At the ML-r²SCAN level, NbMoGe2Sb2 [Pmma] shows a room-temperature resistivity of 58 uOhm cm.

According to ML-r²SCAN, MgZr3Os2 [P4/mmm] has a room-temperature resistivity of 25.1 uOhm cm.

At the ML-r²SCAN level, Zr3Pt5 [R-3c] shows a room-temperature resistivity of 51 uOhm cm.

According to ML-GGA-PBEsol, GdU2Al2 [P4/mnc] has a room-temperature resistivity of 142 uOhm cm.

At the ML-r²SCAN level, K5Rh2 [C2/c] shows a room-temperature resistivity of 70 uOhm cm.

According to ML-r²SCAN, Sc3Mg7Ir2 [P-3m1] has a room-temperature resistivity of 23.3 uOhm cm.

At the ML-GGA-PBEsol level, Ti2SiC [P63/mmc] shows a room-temperature resistivity of 14.2 uOhm cm.

According to ML-r²SCAN, Rh3CuPd4 [I4/mmm] has a room-temperature resistivity of 17.0 uOhm cm.

According to ML-r²SCAN, La4Ni3Ir [Pmm2] has a room-temperature resistivity of 42.3 uOhm cm.

At the ML-r²SCAN level, V2Zn3GaPt12 [C2/m] shows a room-temperature resistivity of 38.6 uOhm cm.

At the ML-r²SCAN level, TaGa2 [Fddd] shows a room-temperature resistivity of 26.6 uOhm cm.

According to ML-r²SCAN, MnRhIr2 [I-4m2] has a room-temperature resistivity of 28.5 uOhm cm.

At the ML-r²SCAN level, Y2GaS [R3m] shows a room-temperature resistivity of 55 uOhm cm.

At the ML-r²SCAN level, Sb3TeW2 [Fmmm] shows a room-temperature resistivity of 88 uOhm cm.

At the ML-r²SCAN level, Zr2NiAsP [P63/mmc] shows a room-temperature resistivity of 30.6 uOhm cm.

According to ML-r²SCAN, In2Ge3Bi2 [Pnnm] has a room-temperature resistivity of 59 uOhm cm.